Approximate values from a learned model:

MoSc₃O₇ (C222₁) by ML-HSE06 → estimated bandgap energy 1.49 eV
Cs₂PbAs₂O₆F₂ (I4₁/amd) by ML-HSE06 → high-frequency dielectric constant 2.81
Ni2CrV3(SO4)6 (R3) by ML-r2SCAN+U → estimated bandgap energy 0.91 eV
P4/nmm NdOCl(001) on I-42d CuInSe2(101) by ML-r2SCAN+rVV10 with HSE06 band edges (remark: 4f levels left out) → hole barrier from the film into the substrate -2.32 eV
(001) Ta₃CaSi₂ surface (C2/m) by ML-r2SCAN → WF 2.55 eV
Ge₄₉Se₁₆Ti₃₅ glass by ML-r2SCAN (remark: a learned potential made the glass) → dielectric constant κ (static) 20.6
(112̄0) AuCuBa₂ surface (R3m) by ML-r2SCAN → surface energy 0.46 J/m²
PdTeS (P3m1) by ML-r2SCAN+rVV10 → plasma energy ħω_p 4.84 eV
AlGa₃As₄ (P4̄3m), In_Al defect by ML-r2SCAN with HSE06 band edges (remark: further charges may be stable) → E(0/-) - E_VBM 2.07 eV
(011̄8) Ta₇GeW₄ surface (R3m) by ML-r2SCAN → surface energy 2.87 J/m²
(010) Hf₄C₃ surface (C2/m) by ML-r2SCAN+rVV10 → surface energy 2.66 J/m²
P6₃mc GaN (101̄0) deposited on Pnma Ca₂Sn (001) by ML-r2SCAN+rVV10 (remark: this method failed a lab check) → ideal work of separation 1.67 J/m²
In₃Co (P4₂/mnm) by ML-PBEsol → bulk resistivity at room temperature 48 uOhm cm
P213 RhSi(110) on P31c Si3N4(10-10) by ML-r2SCAN+rVV10 (remark: this method failed a lab check) → ideal work of separation 2.29 J/m²
Si₀.₉₁P₀.₀₉OxNy glass (N/(N+O) = 0.67) by ML-r2SCAN with HSE06's shift (remark: a learned potential made the glass; this method failed a lab check) → estimated E_Tauc 4.89 eV
ZrInGe4TeS6 (Pnma) by ML-r2SCAN+rVV10 → hole mass 1.37 m_e